Estimates, from a fitted model

For each compound: ML-estimated thermal expansion coefficient [ppm/°C]; ML-estimated formation enthalpy per atom [eV/atom]; ML-estimated temperature of fusion [K]
Ti(WO₄)₂ = -8 -2.46 1600
Sr2MgAs2O8 = 12 -2.56 1700
Ca₃Al₂Sn₃O₁₂ = 7.5 -2.83 2100
CsMnSbH₄O₅ = 19 -1.42 710
Li₁₂GaN₅ = 20 -0.54 1200
Bi₂SO₆ = 11 -1.46 1200
PrBe₁₃ (Fm3̄c, no. 226) = 8 -0.15 2000
MgAlPS₅ (P2₁/c, no. 14) = 10 -1.03 1100